Properties predicted by machine learning for materials that may not exist (not simulated directly).

a-Nb2O5-ZrO2-Al2O3-B2O3 (37.4 mol% ZrO2, 13.8 mol% Al2O3 and 4.9 mol% B2O3, balance Nb2O5)
functional: ML-r2SCAN with HSE06's shift
remark: a learned potential made the glass; this method failed a lab check
estimated optical gap E_opt from Tauc extrapolation: 4.31 eV

a-BaO-SiO2-WO3 (28 mol% SiO2 and 25 mol% WO3, balance BaO)
functional: ML-r2SCAN with HSE06's shift
remark: a learned potential made the glass; this method failed a lab check
estimated optical gap E_opt from Tauc extrapolation: 4.82 eV

amorphous Al79Zr21 oxynitride with 11% N
functional: ML-r2SCAN with HSE06's shift
remark: a learned potential made the glass; this method failed a lab check
estimated optical gap E_opt from Tauc extrapolation: 4.70 eV

a-TiO2-Nb2O5-La2O3 (25.2 mol% Nb2O5 and 14.7 mol% La2O3, balance TiO2)
functional: ML-r2SCAN with HSE06's shift
remark: a learned potential made the glass; this method failed a lab check
estimated optical gap E_opt from Tauc extrapolation: 4.23 eV

a-Si0.72Lu0.28OxNy (N/(N+O) = 0.5)
functional: ML-r2SCAN with HSE06's shift
remark: a learned potential made the glass; this method failed a lab check
estimated optical gap E_opt from Tauc extrapolation: 4.67 eV

a-Ag29As29Se42
functional: ML-r2SCAN with HSE06's shift
remark: a learned potential made the glass; this method failed a lab check
estimated optical gap E_opt from Tauc extrapolation: 0.80 eV

a-As7S10Sb18Se65
functional: ML-r2SCAN with HSE06's shift
remark: a learned potential made the glass; this method failed a lab check
estimated optical gap E_opt from Tauc extrapolation: 1.33 eV

a-Sn0.78Zn0.16In0.06O1.81
functional: ML-r2SCAN with HSE06's shift
remark: a learned potential made the glass; this method failed a lab check
estimated optical gap E_opt from Tauc extrapolation: 2.15 eV